Surrogate-model predictions

## NiS(11-20) (R3m) on a Cu3AsS4(010) (Pmn2_1) substrate
ML-estimated r2SCAN+rVV10 results
remark: this method failed a lab check: work of separation
work of separation: 0.6 J/m²

## TiGa3(101) (I4/mmm) on a SrO2(001) (I4/mmm) substrate
ML-estimated r2SCAN+rVV10 results
remark: this method failed a lab check: work of separation
work of separation: 4.2 J/m²

## Pm-3m HoRh(111) on P-3m1 Tm2O2S(0001)
ML-estimated r2SCAN+rVV10 results
remark: this method failed a lab check: work of separation
work of separation: 1.8 J/m²

## NbB(010) (Cmcm) on a Co2AlSi2(0001) (P-3m1) substrate
ML-estimated r2SCAN+rVV10 results
work of separation: 4.5 J/m²

## HfB12(100) (Fm-3m) on a K2PdCl4(001) (P4/mmm) substrate
ML-estimated r2SCAN+rVV10 results
remark: this method failed a lab check: work of separation
work of separation: 0.3 J/m²

## P-3m1 Ag2F(10-10) on Pnma YF3(010)
ML-estimated r2SCAN+rVV10 results
remark: this method failed a lab check: work of separation
work of separation: 0.6 J/m²

## Imm2 Cu2SnTe3(010) on Cmcm CaAg(010)
ML-estimated r2SCAN+rVV10 results
work of separation: 1.5 J/m²

## Fm-3m Ni(110) on Immm K2PtS2(011)
ML-estimated r2SCAN+rVV10 results
remark: this method failed a lab check: work of separation
work of separation: 1.4 J/m²

## LaNi2(100) (Fd-3m) on a Cu2SnTe3(010) (Imm2) substrate
ML-estimated r2SCAN+rVV10 results
work of separation: 2.4 J/m²

## P42/mnm MoO2(100) on P21/c NdPO4(001)
ML-estimated r2SCAN+rVV10 results
remark: this method failed a lab check: work of separation
work of separation: 0.5 J/m²

## SrSn(001) (Cmcm) on a RbO(001) (Immm) substrate
ML-estimated r2SCAN+rVV10 results
remark: this method failed a lab check: work of separation
work of separation: 0.3 J/m²

## Sr2Nb5O9(001) (P4/mmm) on a Rb2HgO2(001) (I4/mmm) substrate
ML-estimated r2SCAN+rVV10 results
remark: this method failed a lab check: work of separation
work of separation: 1.8 J/m²

## Cu3Au(110) (Pm-3m) on a TiIr3(100) (Pm-3m) substrate
ML-estimated r2SCAN+rVV10 results
work of separation: 4.4 J/m²

## R-3m CdCl2(0001) on Fm-3m Li2O(111)
ML-estimated r2SCAN+rVV10 results
work of separation: 0.2 J/m²

## Nb2C(100) (Pnma) on a BaAgSb(10-12) (P6_3/mmc) substrate
ML-estimated r2SCAN+rVV10 results
remark: this method failed a lab check: work of separation
work of separation: 2 J/m²

## Fm-3m ScSe(100) on I41/amd MoB(001)
ML-estimated r2SCAN+rVV10 results
work of separation: 2.1 J/m²

## TbZn(110) (Pm-3m) on a CdS(11-20) (P6_3mc) substrate
ML-estimated r2SCAN+rVV10 results
remark: this method failed a lab check: work of separation
work of separation: 1.7 J/m²

## P-3m1 PdTe2(0001) on Cmcm TiSi2(001)
ML-estimated r2SCAN+rVV10 results
work of separation: 1.2 J/m²

## Sb2Te(0001) (P-3m1) on a RuO2(100) (P4_2/mnm) substrate
ML-estimated r2SCAN+rVV10 results
work of separation: 0.8 J/m²

## WN(10-12) (P-6m2) on a BaSnO3(110) (Pm-3m) substrate
ML-estimated r2SCAN+rVV10 results
remark: this method failed a lab check: work of separation
work of separation: 3.5 J/m²

## Pd2Si(11-21) (P-62m) on an IrAs3(110) (Im-3) substrate
ML-estimated r2SCAN+rVV10 results
remark: this method failed a lab check: work of separation
work of separation: 2.1 J/m²

## Au(100) (Fm-3m) on a ThNi2(0001) (P6/mmm) substrate
ML-estimated r2SCAN+rVV10 results
work of separation: 3.2 J/m²

## Pm-3m TiRe(110) on Fm-3m CoSi2(110)
ML-estimated r2SCAN+rVV10 results
work of separation: 4.9 J/m²

## Ta(110) (Im-3m) on a VTc(110) (Pm-3m) substrate
ML-estimated r2SCAN+rVV10 results
work of separation: 5.3 J/m²